ML-r2SCAN+rVV10 predicts that Ca2CuZn2Sb3 (space group P63/mmc) has a largest atomic magnetic moment of 0.144 Bohr magnetons.

ML-DFT-r2SCAN gives LaNiIr$_4$ (space group Pm-3m, #221) an average interband contribution to Im(ε) in the 800–2500 nm range of 66.0.

ML-r2SCAN+U predicts that Y3VO6 (space group Cmcm) has a phonon free energy at 1000 K of -222 meV atom⁻¹.

ML-DFT-r2SCAN predicts that Nb$_2$PtTe$_6$ (space group P-31m, #162) has a B of 29 GPa.

ML-DFT-HSE06 predicts that La$_2$GeS$_4$ (space group C2/m, #12) has an estimated minimum direct band gap of 2.30 eV.

ML-r2SCAN shifted to the HSE06 gap + SOC gives YBiSb$_2$Se$_6$ (space group P4mm, #99) an ideal solar conversion efficiency of a 0.5 micron thick PV cell without phonon-assisted absorption of 11.6 %.

ML-r2SCAN + SOC predicts that Rb3BAs2 (space group C2/c) has a magnitude of the valence-band spin splitting of 0.00 meV.

ML-DFT-r2SCAN predicts that NaTbO$_2$ (space group R-3m, #166) has a width of the widest forbidden frequency range between phonon bands of 11 cm^-1.

ML-r2SCAN and r2SCAN+rVV10 predicts that AgTlSe$_3$F$_6$ (space group C2/m, #12) has an electronic polarizability α$_e$ of 23.6 Å³ per formula unit.

ML-r2SCAN+U shifted to the HSE06 gap predicts that SnMnF$_4$ (space group I4$_1$/amd, #141) has a n (E ∥ c, λ = 589 nm) of 1.80.

ML-DFT-r2SCAN predicts that SrRhAl$_2$ (space group Cmcm, #63) has a total solar absorptance of an opaque surface of 39.3 %.

ML-DFT-r2SCAN predicts that FeOs3Pd4Au20 (space group Cmmm) has a formation energy per atom including spin-orbit coupling of 0.09 eV per atom.